Estimates, from a fitted model

For each compound: ML-estimated elastic constant C44 [GPa]; ML-estimated Debye temperature θ_D [K]; ML-estimated highest zone-center phonon frequency [cm⁻¹]
Al0.8Cr0.0176W0.8624Co6.32, 159, 460, 310
ZrGa12, 34.9, 270, 229
LaIn4P3As2, 29.6, 270, 319
Rh1.08Si0.2Ge0.8, 82, 340, 378
Sr3C6Br5F7, 7.8, 190, 1496
O7Te2Yb2, 43.5, 320, 747
AlFeCu2, 105, 370, 307
Gd4Mg3S9, 34.7, 290, 359
EuIF, 16.4, 180, 250
SrY2Ti2B4O14, 55, 580, 1296
MnAgF4, 18.8, 250, 572
In0.7Si0.3Ni3, 85, 370, 332
Os0.06V0.94 (Fm-3m, no. 225), 47.1, 400, 301
Pd5AgAs, 49.1, 260, 236
MnMg2B2C, 101, 700, 952
Mn2.66Rh5Ga0.12B1.88, 96, 360, 488
RbCl0.9Br0.1, 4.89, 160, 136
Ni0.05Pd0.95, 79, 280, 227
Ba3Sc2O5Cl2, 31.6, 340, 635
PbMg0.15Nb0.85O3, 53, 320, 826
Cl21Cs8Dy3NaSc, 8.0, 180, 308
SiBi2P2O10, 48.0, 390, 1207
Mn3Tm2(GeO4)3, 59, 450, 824
Ti0.93V0.07, 45.5, 350, 271
Mo3Sb6.74Te0.26, 68, 280, 259
Cd2Ge, 26.4, 230, 144
Fe0.56Mn0.44 (Fm-3m), 145, 430, 304
PbMg0.7Nb0.3O3, 63, 360, 716
Mo0.99W0.01, 112, 450, 258
LaTe13, 14.5, 160, 158
F2, 1.66, 160, 1108
Ba(BO3)2, 15.2, 350, 1370